Properties predicted by machine learning for materials that may not exist (not first-principles results):

formula	space group	case	functional	remark	result
Mo24W7Sc(1 1 0) slab	Fm-3m, No. 225	-	an ML model of the study of adsorption in HSE06 (starting from r²SCAN's structures)	-	HSE06 adsorption energy of CO -2.18 eV
TlRb2CsBr4	P2/m, No. 10	-	ML-r²SCAN+rVV10	-	conduction-band effective mass 0.61 m₀
V2SbP3O12	C2/c, No. 15	-	ML-HSE06	-	predicted Eg 2.89 eV
GaTi6As2C3(10-10) slab	P63mc, No. 186	-	ML-r²SCAN	-	vacuum work function 4.12 eV
Ge3H5N3O8	Cmc21, No. 36	-	ML-r²SCAN+rVV10	-	conduction-band effective mass 0.89 m₀
β-Al0.5Ga1.5O3/β-Al0.5In0.5GaO3 on β-Al0.75Ga1.25O3(−201)	-	-	an ML model of a dielectric-dependent hybrid with spin–orbit coupling	this method failed a lab check	CBM of the second layer relative to the first layer -0.34 eV
Mg4Au3As	R-3m	(10-10) surface	ML-r²SCAN	-	surface energy γ 0.79 J/m^2
CsRbAg6Te4	Fm-3m	at 300 K	ML-r²SCAN+rVV10	-	lattice contribution to thermal conductivity in the isotopically pure limit 0.299 W/(m·K)
AuCoCu4(0 0 1) slab	P42/mmc, No. 131	-	ML-r²SCAN	-	vacuum work function 4.77 eV
W2Se3O	P-6m2, No. 187	(O_Se + Se_O) defect complex, charge: 0	ML-r²SCAN+rVV10	-	energy required to interchange two atoms on nearby lattice sites 0.16 eV
Mo7Ni3Sr14SeO34	Cmce, No. 64	-	ML-r²SCAN+U	-	hole mass 4.7 m₀
SrY2S4	Pnma	La on Sr's site, in the growth that favours it most	ML-r²SCAN with HSE06 band edges	further charges may be stable	defect formation enthalpy with the Fermi energy at midgap -1.11 eV
C8H20Ti2O9	C2/c, No. 15	-	ML-HSE06	-	predicted Eg 4.41 eV
BeZnTe2	Cm, No. 8	-	ML-r²SCAN+rVV10	-	ΔEf -0.46 eV/atom
TlSn(C2O4)F·H2O	P-1, No. 2	-	ML-r²SCAN+rVV10	-	hole mass 2.35 m₀
Ge0.875Sn0.125/Si0.5Ge0.5 on Si0.75Ge0.25(001)	-	-	ML-HSE06 with spin–orbit coupling	this method failed a lab check	VBM of the first layer relative to the second layer 0.81 eV
NbO/β-Ga2O3(001)	-	-	ML-r²SCAN with HSE06 band edges	this method failed a lab check	Schottky barrier height for electrons 0.16 eV
Zr3CN2	P-3m1	(10-12) surface	an ML model of the study of adsorption in HSE06 (starting from r²SCAN's structures)	-	HSE06 ΔE_ads(H) -0.10 eV
Ag2CaSe2	I41/amd, No. 141	-	ML-r²SCAN+rVV10	-	K0 44.3 GPa
P-3m1 Ge2Sb2Te5(0001) on R-3 Zn2SiO4(21-31)	-	-	ML-r²SCAN+rVV10 with HSE06 band edges	-	VBM of the film relative to the substrate 2.48 eV
PdCu4Co2Al5	C2/m, No. 12	-	ML-r²SCAN	-	predicted Eg 0.00 eV
single-layer MoSi2N4/AuIn2(111) interface	-	-	ML-r²SCAN+rVV10 with HSE06 band edges	this method failed a lab check	Schottky barrier height for electrons 0.26 eV
Ge12H32Br2MnO10	P-1, No. 2	-	ML-HSE06	-	predicted Eg 4.13 eV
Sr2Mn3In	Fmmm	-	ML-r²SCAN	-	predicted Eg 0.00 eV